Surrogate-model predictions

1. Fd-3m YRh2(110) on P63/mmc Zn(0001): ML-predicted r2SCAN+rVV10 work of separation 3 J/m^2
2. hexagonal Ta2AlC(0001)/orthorhombic Ru5Si3(100): ML-predicted r2SCAN+rVV10 work of separation 5.57 J/m^2
3. cubic HoHg(110)/cubic Ti2C(110): ML-predicted r2SCAN+rVV10 work of separation 3.18 J/m^2
4. cubic Pb(100)/cubic BeS(100): ML-predicted r2SCAN+rVV10 (remark: this method failed a lab check: work of separation) work of separation 0.55 J/m^2
5. P63/mmc Co(0001) on P-3m1 SrMg2Sb2(10-11): ML-predicted r2SCAN+rVV10 (remark: this method failed a lab check: work of separation) work of separation 1.48 J/m^2